Values estimated by a neural network for possibly hypothetical materials (not first-principles results).

When Mn2OF3 [Cm] is calculated with ML-r2SCAN+U, the predicted energy band gap is 0.53 eV.
We ran ML-r2SCAN+rVV10 on rhombohedral ZnTiO3(0001) grown on cubic Cu3Au(111) (remark: this method failed a lab check) and found that its work of separation is 1.16 J/m^2.